Output of a DFT surrogate.

At the ML-r2SCAN+rVV10 with HSE06 band edges level, t-ZrO2(100) with an AlAs(110) overlayer shows a valence offset (film less substrate) of 3.82 eV.
According to ML-r2SCAN, the interface between YPt3 and O-terminated diamond(100) has an interface energy of -2.42 J/m².
At the ML-r2SCAN level, La2BeO4 (I-42d) shows an estimated band gap of 4.10 eV.
According to ML-r2SCAN+rVV10 with HSE06 band edges, Bi(0001) bonded to Y2Si2O7(111) (thortveitite type) has an electron barrier of 3.00 eV.
According to ML-r2SCAN, the (10-10) face of B4SiN3 (P6_3/mmc) has a surface energy of 1.87 J/m2.
According to ML-r2SCAN, KGaO2 (Ima2) has a mean lattice thermal conductivity with one isotope of each element at 300 K by the Boltzmann equation in r2SCAN of 2.12 W/(m K).
At the ML-r2SCAN level, Mg2La2Mn3 (C2/m) shows an energy of formation of 0.03 eV/atom.
At the ML-r2SCAN+rVV10 level, YInSnCl6 (P312) shows an estimated band gap of 3.41 eV.